Surrogate-model predictions (not first-principles results):

With ML-r²SCAN, we obtain for CuAgMg4 (P4/mmm, tetragonal) an ε2^inter(5 eV) of 1.8.
Calculations on LiMnCo3SbRh2 (P-3m1) with ML-r²SCAN yield an ε2^inter(5 eV) of 6.9.
With ML-r²SCAN, we obtain for Cs3MnH6 (Fm-3m) an ε2^inter(5 eV) of 1.9.
Calculations on SrIrIn4 (Cmcm) with ML-r²SCAN yield an ε2^inter(5 eV) of 5.5.